# Estimates from a network trained on simulations for materials that may not exist

Calculations on BaLaScTiO6 (R3) with ML-r²SCAN yield an electronic permittivity of 5.03.
With ML-r²SCAN, we obtain for Ba8Sr4IrPtAu6 (P4/mbm) an estimated band gap of 0.00 eV.
Calculations on Cd9In4Te11 (Pmm2) with ML-r2SCAN+rVV10 yield a bulk modulus of 36.5 GPa.
With ML-r2SCAN with HSE06 band edges, we obtain for interstitial Ta in Ta3CoNO10 (C2) (remark: further charges may be stable) a transition level above valence band (+1/0) of 2.60 eV.
Calculations on Si5As6P4S20 (P-1) with ML-HSE06 yield an estimated band gap of 2.83 eV.
With ML-r²SCAN, we obtain for crystalline MoY on amorphous SiO2 (remark: a learned potential made the glass; this method failed a lab check) an effective work function of 3.14 eV.
With ML-r²SCAN, we obtain for the (10-13) surface of Fr2TiMo3O12 (P63/mmc) an ionization potential of 6.81 eV.
With ML-r2SCAN on a learned potential's paths, we obtain for Mg migration by the vacancy mechanism in MgCuO2 (Cmcm) (charge: 2, path: the easiest) a migration barrier of 1.07 eV.
With ML-r2SCAN+rVV10 on a learned potential's paths, we obtain for Mg migration by the vacancy mechanism in MgS (P63mc) (charge: 2, path: the easiest) a migration barrier of 0.79 eV.
Calculations on Na2Cu2USe4 (C2/m) with ML-r²SCAN yield an energy of formation of -1.10 eV per atom.
With ML-r²SCAN, we obtain for largely disordered Nb3Ti on amorphous Al2O3 with 4.5 O/nm² between them (remark: a learned potential made the glass) a unrelaxed work of separation of 2.42 J/m².
With ML-r2SCAN+rVV10, we obtain for C11H19ClMgNbOGa (P-1) an estimated band gap of 2.90 eV.
Calculations on Zr2(AsO4)2(SO4) (Cc) with ML-r²SCAN yield a hole mass of 8.1 m_e.
With ML-r²SCAN, we obtain for a (1 1 1) slab of BaY2Te4 (P2/m) an ionization potential of 5.01 eV.
Calculations on a (1 0 3) slab of Ba3SrSb2O (I4/mmm) (from the bulk band edges) with ML-r2SCAN+rVV10 yield an ionization potential of 2.03 eV.
Calculations on a (1 0 0) slab of Cs3TeF (Pm-3m) (from the bulk band edges) with ML-r²SCAN yield an ionization potential of 2.61 eV.